Estimates, from a fitted model

# ML-estimated transverse sound velocity [m/s]; ML-estimated Debye temperature θ_D [K]; ML-estimated bulk modulus B [GPa]; ML-estimated atomic volume [Å³]
Sr2Ba2Bi2O = 1959 183 38.7 33
KFe1.76Co0.24As2 = 2175 236 42.2 20
Ni3.8Co0.2B3 = 3652 553 230 8.5
NaK2I3 = 1423 138 13.4 40
Cr4NiPt2 = 2798 375 192 13.3
Dy4GaSbSe9 = 2025 228 60 24
Mn8Ga2Fe2Pd = 2912 388 111 13.5
YCr2 = 2278 302 92 17.8